Bi(0001)/anti-CdI2-structured Nb2C(0001) stack
functional: ML-r2SCAN+rVV10
remark: this method failed a lab check
contact angle: 1 degrees

Bi(0001) on W-ended WC(0001) (tungsten carbide structure)
functional: ML-r2SCAN+rVV10
remark: this method failed a lab check
contact angle: 1 degrees

TiAl(101)/thortveitite-structured Y2Si2O7(110) stack
functional: ML-r2SCAN+rVV10
remark: this method failed a lab check
contact angle: 113 degrees

In(101)/X2 oxyorthosilicate-structured Y2SiO5(−111) stack
functional: ML-r2SCAN+rVV10
remark: this method failed a lab check
contact angle: 71 degrees

Sr(111)/FeSi-structured CoSi(110) stack
functional: ML-r2SCAN+rVV10
remark: this method failed a lab check
contact angle: 0 degrees

Fe(110)/monazite-structured LaPO4(001) stack
functional: ML-r2SCAN+rVV10
remark: this method failed a lab check
contact angle: 129 degrees

Ni(001)/X1 oxyorthosilicate-structured La2SiO5(−101) stack
functional: ML-r2SCAN+rVV10
remark: this method failed a lab check
contact angle: 122 degrees

Ag(111)/Ti-ended aluminium diboride-structured TiB2(0001) stack
functional: ML-r2SCAN+rVV10
remark: this method failed a lab check
contact angle: 0 degrees

Re(0001) on Ti-ended Ti2AlN(0001) (211 MAX structure)
functional: ML-r2SCAN+rVV10
remark: this method failed a lab check
contact angle: 41 degrees

W(110)/molybdenum disilicide-structured WSi2(101) stack
functional: ML-r2SCAN+rVV10
remark: this method failed a lab check
contact angle: 79 degrees

CuPd(110)/δ-MoN-structured MoN(10−11) stack
functional: ML-r2SCAN+rVV10
remark: this method failed a lab check
contact angle: 52 degrees

K(110)/monazite-structured LaPO4(010) stack
functional: ML-r2SCAN+rVV10
remark: this method failed a lab check
contact angle: 9 degrees

Ir(111)/Ta-ended CuAl2-structured Ta2B(001) stack
functional: ML-r2SCAN+rVV10
remark: this method failed a lab check
contact angle: 5 degrees

Re(0001) on V-ended VB2(0001) (aluminium diboride structure)
functional: ML-r2SCAN+rVV10
remark: this method failed a lab check
contact angle: 35 degrees

Fe(110)/Ca-ended orthorhombic perovskite-structured CaSnO3(010) stack
functional: ML-r2SCAN+rVV10
remark: this method failed a lab check
contact angle: 121 degrees

Pt3Sn(111)/rock salt-structured ZrN(110) stack
functional: ML-r2SCAN+rVV10
remark: this method failed a lab check
contact angle: 12 degrees

Cu(001)/aluminium diboride-structured YB2(10−11) stack
functional: ML-r2SCAN+rVV10
remark: this method failed a lab check
contact angle: 66 degrees

Al3Sc(111)/GeO2(0001) (quartz type) stack
functional: ML-r2SCAN+rVV10
remark: this method failed a lab check
contact angle: 119 degrees

TiAl(101)/TiSi2(111) (C54 type) stack
functional: ML-r2SCAN+rVV10
remark: this method failed a lab check
contact angle: 59 degrees

Al3Sc(111)/V-ended aluminium diboride-structured VB2(0001) stack
functional: ML-r2SCAN+rVV10
remark: this method failed a lab check
contact angle: 0 degrees

Re(0001)/BaO-ended cubic perovskite-structured BaSnO3(001) stack
functional: ML-r2SCAN+rVV10
remark: this method failed a lab check
contact angle: 138 degrees

Re(0001)/Sn-ended orthorhombic perovskite-structured SrSnO3(010) stack
functional: ML-r2SCAN+rVV10
remark: this method failed a lab check
contact angle: 105 degrees

Ce(001)/TiO2(101) (anatase type) stack
functional: ML-r2SCAN+rVV10
remark: this method failed a lab check
contact angle: 65 degrees

Al(111)/rock salt-structured CaO(001) stack
functional: ML-r2SCAN+rVV10
remark: this method failed a lab check
contact angle: 101 degrees